crystal  symmetry  functional  formation energy [eV/atom]
Mg4Se3S  R3m  ML-r2SCAN meta-GGA  -1.52
La3Co2Ge7 (lanthanum cobalt germanide)  P-62m, no. 189  ML-r2SCAN meta-GGA  -0.59
La3In2Mg3 intermetallic  Immm, no. 71  ML-r2SCAN meta-GGA  -0.35
LiSc2MnInTeSe4  P-1, no. 2  ML-r2SCAN+rVV10  -1.35
Ca5Mg2Al7Si6 (calcium magnesium aluminum silicide)  P-62m, no. 189  ML-vdW-DF-cx  -0.32
Yb(OH)2Cl  I41/a, no. 88  ML-r2SCAN+rVV10  -2.15
U3Rh3Sb4  I-43d  ML-r2SCAN meta-GGA  -0.77
Y3Zr3Si6Ir2Rh10  I-43m, no. 217  ML-DFT-LDA  -1.04